Task: estimate the ML-DFT (r2SCAN) result for F-doped Cu at 500 K.
Answer: free energy of segregation to grain boundaries -0.97 eV

Q: What does ML-DFT (r2SCAN) give for Bi-doped Ti at 700 K?
A: The free energy of segregation to grain boundaries is -0.38 eV.